A fitted model's guesses for known or invented materials:

C13H10ClI2N (space group C2/c) was studied in ML-HSE06, where its estimated energy band gap equals 3.53 eV.